Re₄BaN₄ (P4₂/n, No. 86) was studied in ML-DFT (r2SCAN), where its formation energy equals -0.38 eV per atom. Sn₂Sr₄Ge₄Sb₂TeS₁₂ (P1, No. 1) was studied in ML-r2SCAN+rVV10, where its formation energy equals -1.03 eV per atom. K3Th2NpN6 (C2/m) was studied in ML-DFT (r2SCAN), where its formation energy equals -1.12 eV per atom. Within ML-DFT (r2SCAN), Ag2HfSiO5 (Pm) is found to have a formation energy of -2.29 eV per atom.